crystal & symmetry & system & theory & remark & result \\
\hline
Zr2Ir2Al(121) surface & Immm & - & ML-r²SCAN & - & specific surface energy 1.85 J/m2 \\
C6H5IN2O2 & P-1 & - & ML-r2SCAN+rVV10 & - & effective mass of electrons 5.2 mₑ \\
K0.5Ag0.5NbO3/NaNbO3 heterostructure, pseudomorphic on LSAT(001) & - & - & an ML model of a dielectric-dependent hybrid+SOC & this method failed a lab check & conduction band step from K0.5Ag0.5NbO3 to NaNbO3 0.30 eV \\
Ru7C & P63/mmc & (10-10) surface & ML-r²SCAN & - & specific surface energy 2.89 J/m2 \\
Cd2BeO3 & Cmc21 & - & ML-r²SCAN & - & bulk modulus B0 139 GPa \\
ZnMn3O(PO4)3 & P21/m & P and Mn on each other's sites, charge: 0 & ML-r2SCAN+U & - & site-exchange energy for two neighboring atoms 2.36 eV \\
Bi3O4Br & C2/c & temp. 300 K & ML-r²SCAN & - & phonon thermal conductivity of the isotopically pure crystal 1.22 W m-1 K-1 \\
CaY3Te4 & Pm-3m & - & ML-r2SCAN+rVV10 & - & predicted Eg 0.00 eV \\
KLi2GaN2(101) surface & I4/mmm & - & ML-r²SCAN & - & ionization potential 2.33 eV \\
Pm-3m TiRe(100) on Pnma TiB(101), fit 3 & - & - & ML-r2SCAN+rVV10 & this method failed a lab check & work of separation 6.56 J/m2 \\
Na3Sc2PuS6 & C2/m & - & ML-r²SCAN & - & ion-clamped dielectric constant (r²SCAN) 5.45 \\
a-Si–Y–Sr–O–N (27.2 at.% Si, 7.5 at.% Y, 4.7 at.% Sr, 40.5 at.% O and 20 at.% N) & - & - & ML-HSE06 & a learned potential made the glass & predicted band gap including tail states 4.48 eV \\
Rb5AuI4 & P63 & - & ML-r2SCAN+rVV10 & - & effective mass of electrons 0.82 mₑ \\
LuIr2Si & I41/amd & - & ML-r²SCAN & - & modulus of rigidity 77 GPa \\
a-Hf–Zr–Sr–O (21.2 at.% Hf, 9.4 at.% Zr, 4.2 at.% Sr and 65.3 at.% O) & - & - & ML-r2SCAN+rVV10 & a learned potential made the glass & E 129 GPa \\
Na2NbCl6 & I4/mmm & - & ML-r2SCAN+rVV10 & - & effective mass (holes) 6.2 mₑ \\
ZnPtSe2 & P42/mmc & (001) surface & ML-r²SCAN & - & ionization potential 5.21 eV \\
Ba2GeO3 & P1 & - & ML-r²SCAN & - & formation energy from the elements -2.46 eV per atom \\
Sr3HfO4F2(010) surface & Pnma & from the bulk band edges & ML-r2SCAN+U & - & ionization potential 4.47 eV \\
HgIn4As4Se & R3m & O_As defect & ML-r2SCAN+rVV10 with HSE06 band edges & further charges may be stable & donor level (+/0) above Ev 0.27 eV \\
Bi2Cu5B4O14(111) surface & P-1 & - & ML-r²SCAN & - & specific surface energy 0.51 J/m2 \\
ScIn & Pm-3m & - & ML-r²SCAN & - & ħω_p 3.82 eV \\
BaGe2O5 & Cmce & Sn on Ge's site & ML-HSE06 & further charges may be stable & acceptor ionization energy (0/-) 4.12 eV \\
CaZr0.5Hf0.5O3/KTa0.75Nb0.25O3 heterostructure, pseudomorphic on Ba0.5Sr0.5TiO3(001) & - & - & an ML model of a dielectric-dependent hybrid+SOC & this method failed a lab check & conduction band step from CaZr0.5Hf0.5O3 to KTa0.75Nb0.25O3 -2.70 eV \\